Estimates for ideal, clean interfaces

We ran ML-r2SCAN+rVV10 on a Nb(110) coating on C40-type TaSi2(10−11) (remark: this method has passed no lab check, and failed one on pairs that react) and found that its ideal work of separation is 4.01 J m⁻².
We ran ML-r2SCAN+rVV10 on Fm-3m Be2C(111) on Pn-3m SiC2N4(111) and found that its ideal work of separation is 1.24 J m⁻².
We ran ML-r2SCAN+rVV10 on Fm-3m Au(111) on C2/c Pd5B2(201) and found that its ideal work of separation is 2.66 J m⁻².
When a Ta(110) coating on TiAl-ended antiperovskite-type Ti3AlC(111) is calculated with ML-r2SCAN+rVV10 (remark: this method has passed no lab check, and failed one on pairs that react), the ideal work of separation is 4.71 J m⁻².
When P42/mnm RuO2(100) on R3c BiAlO3(11-20) is calculated with ML-r2SCAN+rVV10 (remark: this method failed a lab check: work of separation), the ideal work of separation is 2.63 J m⁻².
When Cmcm CaTi2O4(010) on Fm-3m La(100) is calculated with ML-r2SCAN+rVV10, the ideal work of separation is 2.13 J m⁻².
We ran ML-r2SCAN+rVV10 on P63/mmc Ti2AlC(0001) on R-3m RbSmSe2(10-14) (remark: this method failed a lab check: work of separation) and found that its ideal work of separation is 1.77 J m⁻².
When Fm-3m Rb2Se(111) on Fm-3m CaSe(100) is calculated with ML-r2SCAN+rVV10, the ideal work of separation is 0.22 J m⁻².